{"formula": "Sn3GeO8", "sg": "Immm", "case": "Be on Sn's site", "xc": "ML-r2SCAN with HSE06 band edges", "remark": "further charges may be stable", "(0/-) level relative to the valence band maximum [eV]": 1.20}